Estimated by a model fitted to DFT

[ML-r2SCAN+rVV10] Pnma IrGe(001) on Immm LiC(011) (remark: this method failed a lab check: work of separation): separation work = 1.16 J m-2